Estimated by a model fitted to DFT

ML-estimated HSE06 run on HfO2 (space group Pca21, no. 29), F in an interstitial position paired with Mg substituting for Hf (remark: shallow levels aren't counted) finished: (−1/−3) charge transition level above the VBM = 1.87 eV
surrogate HSE06 run on 4H-SiC (space group P63mc), Na on C's site next to S on C's site (remark: shallow levels aren't counted) finished: (0/−1) charge transition level above the VBM = 2.8 eV